A fitted model's guesses for possibly hypothetical materials (not first-principles results):

We ran ML-r2SCAN+rVV10 on the (30$\bar{3}$1) Pt$_5$Sr surface [P6/mmm] and found that its surface energy is 1.95 J/m2.